Estimated by a model fitted to DFT

cubic BAs (F-43m), Mo on B's site next to interstitial Li by ML-HSE06 (remark: shallow levels aren't counted) -> (+1/0) level measured from the valence band maximum 1.6 eV
baddeleyite (ZrO2), single In atom replacing Zr immediately neighbouring substitutional F on the O site by estimated HSE06 (remark: shallow levels aren't counted) -> transition level above valence band (0/-2) 5.01 eV
m-HfO2, La on the Hf site paired with a missing Hf atom by ML-HSE06 (remark: shallow levels aren't counted) -> (-3/-5) level measured from the valence band maximum 2.56 eV
wurtzite AlN, Zn at a site normally held by Al adjacent to the C_N substitutional defect by ML-HSE06 (remark: shallow levels aren't counted) -> ε(+4/+3) above the valence band maximum 0.85 eV
α-quartz GeO2 (P3121), Hf_Ge-Mg_Ge pair by surrogate HSE06 (remark: shallow levels aren't counted) -> +1/0 level, VBM-referenced 0.8 eV
α-Al2O3, Nb substituting for Al beside N at an O site by ML-estimated HSE06 (remark: shallow levels aren't counted) -> ε(-1/-2) referenced to the valence band edge 7.69 eV
wurtzite GaN, one P atom in place of a host N atom adjacent to the Ag_Ga substitutional defect by surrogate HSE06 (remark: shallow levels aren't counted) -> thermodynamic charge transition level (+3/+2) from the valence band 0.43 eV
β-Ga2O3 (C2/m), complex of a Sc_Ga substitution and a nickel interstitial by estimated HSE06 (remark: shallow levels aren't counted) -> transition level above valence band (+2/+1) 2.46 eV
bixbyite Y2O3, P_Y-V_Y complex by surrogate HSE06 (remark: shallow levels aren't counted) -> ε(+2/-1) referenced to the valence band edge 1.49 eV
rock-salt MgO, complex of a Ti atom occupying a Mg site and Zn in place of one Mg atom by surrogate HSE06 (remark: shallow levels aren't counted) -> +1/0 level relative to the VBM 4.97 eV
4H-SiC, K on C's site next to Mg on Si's site by ML-HSE06 (remark: shallow levels aren't counted) -> ε(+2/+1) − E_V 0.53 eV
diamond, Be_i defect immediately neighbouring P substituting for C by surrogate HSE06 (remark: shallow levels aren't counted) -> +2/+1 thermodynamic level (from VBM) 1.99 eV
zircon, ZrSiO4, Mo_Zr-V_O complex by estimated HSE06 (remark: shallow levels aren't counted) -> transition level above valence band (+2/+1) 2.83 eV
hafnon, HfSiO4, Zr replacing a Si atom paired with a H atom at an interstitial site by ML-HSE06 (remark: shallow levels aren't counted) -> transition level above valence band (-2/-3) 7.1 eV
silicon, one O atom in an interstitial position and a single Fe interstitial on neighbouring sites by ML-predicted HSE06 (remark: shallow levels aren't counted) -> energy of the +1/0 transition above the valence band top 0.75 eV
α-quartz SiO2, 1NN complex of Mg substituting for Si with the O interstitial by ML-HSE06 (remark: shallow levels aren't counted) -> transition level above valence band (0/-1) 2.66 eV